Estimates, from a fitted model

Columns: ML-estimated band gap energy [electronvolts]; ML-estimated formation energy [eV per atom]; ML-estimated thermal conductivity k [W/(cm K)]
Hf$_{0.4}$Sc$_{0.6}$PdSb = 0.36, -1.0, 0.0404
AgCl$_{0.5}$F$_{1.5}$ = 2.88, -1.0, 0.0056
Cs$_{3}$Ho$_{0.92}$Sc$_{0.08}$S$_{3}$O$_{12}$ = 6.76, -2.3, 0.0100
CdCo$_{2}$S$_{3.4}$O$_{0.6}$ = 1.01, -0.63, 0.0383
AgBiSe$_{0.8}$S$_{1.2}$ = 0.66, -0.29, 0.00373
Bi$_{0.54}$Sb$_{1.46}$Se$_{3}$ = 0.93, -0.26, 0.0065
K$_{1.98}$Cs$_{0.02}$VCuS$_{4}$ = 1.86, -1.1, 0.0139
Rb0.02K0.98BCl4 = 7.15, -1.6, 0.0104
orthorhombic FeC$_{5}$SO$_{7}$ (Pna2$_{1}$) = 3.62, -1.0, 0.0389
Sc$_{2}$Zn$_{0.3}$Hg$_{0.7}$Se$_{4}$ = 1.07, -1.5, 0.0132
Ca$_{3}$Si$_{0.57}$Ge$_{0.43}$O = 0.81, -1.7, 0.0141
Sr$_{0.97}$Ge$_{0.03}$S = 4.10, -2.4, 0.059
Rb$_{2}$LiScI$_{6}$ = 2.95, -1.6, 0.0052
Sm2.7Gd0.3Te4 = 0.59, -1.7, 0.0066
LaFe$_{2}$Cl$_{0.98}$Br$_{0.02}$S$_{4}$ = 1.02, -1.3, 0.0228
Sr$_{3}$Na$_{2}$Sn$_{2}$S$_{8}$ = 2.70, -1.5, 0.0105